Estimated by a model fitted to DFT

[ML-predicted HSE06] 2H-MoS2 in P63/mmc, Ca on Mo's site next to a vacancy of S: pairing energy ((Ca_Mo-V_S)⁰ formed from Ca_Mo⁰ + V_S⁰, positive if bound) = 1.46 eV
[ML-predicted HSE06] monoclinic ZrO2 in P21/c, Sn on Zr's site next to Y on Zr's site: pairing energy (EF = Ev + Eg/2, positive if bound) = 0.11 eV
[surrogate HSE06] ZnO, defect pair of C substituting for O and a Zn vacancy: pairing energy (n-type limit, EF = Ec, positive if bound) = -0.1 eV
[estimated HSE06] 3C-SiC in F4̄3m, defect pair of S substituting for C and interstitial Be: pairing energy (neutral defects, positive if bound) = 0.24 eV
[ML-estimated HSE06] α-SnO in P4/nmm, Lu on Sn's site next to N on O's site: pairing energy ((Lu_Sn-N_O)²⁻ formed from Lu_Sn⁻ + N_O⁻, positive if bound) = -0.45 eV
[ML-estimated HSE06] baddeleyite-type HfO₂, defect pair of Lu substituting for Hf and interstitial vanadium: pairing energy ((Lu_Hf-vanadiumᵢ)⁺ formed from Lu_Hf⁻ + vanadiumᵢ²⁺, positive if bound) = 0.69 eV
[ML-HSE06] zincblende ZnS, defect pair of Hf substituting for Zn and interstitial K: pairing energy (neutral defects, positive if bound) = 0.52 eV
[ML-estimated HSE06] alpha-Al₂O₃ in R3̄c, defect pair of K substituting for Al and W substituting for Al: pairing energy ((K_Al-W_Al)⁴⁻ formed from K_Al²⁻ + W_Al²⁻, positive if bound) = -1.1 eV